Estimated by a model fitted to DFT

tetragonal PtS(110) covered by orthorhombic KO(110)
functional: surrogate r2SCAN+rVV10
work of separation: 1.38 J/m²

tetragonal BaMoO4(001) covered by cubic MgAl2O4(100)
functional: surrogate r2SCAN+rVV10
work of separation: 1.91 J/m²

I4/mcm W2B(001) on P42/mnm RuO2(101)
functional: surrogate r2SCAN+rVV10
work of separation: 5.08 J/m²

Nb(110) on top of Zr-ended orthorhombic perovskite-structured SrZrO3(010)
functional: surrogate r2SCAN+rVV10
remark: this method failed a lab check: a work of adhesion's change between two substrates
work of separation: 1.83 J/m²

matlockite-type CaHBr(001) covered by cubic Cu3Au(111)
functional: surrogate r2SCAN+rVV10
remark: this method failed a lab check: work of separation
work of separation: 0.33 J/m²

tetragonal WSi2(110) covered by tetragonal Y2BiO2(101)
functional: surrogate r2SCAN+rVV10
work of separation: 1.4 J/m²

cubic LaH2(110) covered by body-centered cubic Na(100)
functional: surrogate r2SCAN+rVV10
work of separation: 0.65 J/m²

tetragonal Zr2Ni(101) covered by tetragonal Nb5Si3(100)
functional: surrogate r2SCAN+rVV10
work of separation: 3.85 J/m²

orthorhombic CsO(011) covered by rhombohedral RbYS2(10-14)
functional: surrogate r2SCAN+rVV10
work of separation: 0.23 J/m²

I41md NbP(103) on I4/mmm In(110)
functional: surrogate r2SCAN+rVV10
work of separation: 1.41 J/m²

tetragonal FePd(001) covered by full-Heusler Co2FeSi(110)
functional: surrogate r2SCAN+rVV10
work of separation: 4.32 J/m²

cubic AlP(111)A covered by rhombohedral SmSI(0001)
functional: surrogate r2SCAN+rVV10
work of separation: 0.33 J/m²